A fitted model's guesses for possibly hypothetical materials (not first-principles results):

[ML-DFT-r2SCAN] Ti14Al21Zn4Ag8 in P-6m2: spectral width of the indefinite-permittivity range = 0.00 eV
[ML-DFT-r2SCAN] TiCu2Sb3 in P4/mmm: spectral width of the indefinite-permittivity range = 0.00 eV
[ML-DFT-r2SCAN] La3SbSe2 in Immm: spectral width of the indefinite-permittivity range = 0.00 eV
[ML-DFT-r2SCAN] BaSrAgAu in I4mm: spectral width of the indefinite-permittivity range = 0.00 eV
[ML-DFT-r2SCAN] Ir2SnSi in Pmmn: spectral width of the indefinite-permittivity range = 0.00 eV
[ML-DFT-r2SCAN] MgFe2Ga2 in P4/mbm: spectral width of the indefinite-permittivity range = 0.00 eV
[ML-DFT-r2SCAN] BaZn4 in I4/mmm: spectral width of the indefinite-permittivity range = 0.00 eV
[ML-DFT-r2SCAN] Ca2GaGe6Ru2Pt8 in I4mm: spectral width of the indefinite-permittivity range = 0.00 eV
[ML-DFT-r2SCAN] ScNb6V2Mo7W5 in P-1: spectral width of the indefinite-permittivity range = 0.00 eV
[ML-DFT-r2SCAN] Zr2CoSn3 in Fmmm: spectral width of the indefinite-permittivity range = 0.00 eV
[ML-DFT-r2SCAN] Hf4CuC2 in Cmcm: spectral width of the indefinite-permittivity range = 0.00 eV
[ML-DFT-r2SCAN] BaGa in Cmcm: spectral width of the indefinite-permittivity range = 0.00 eV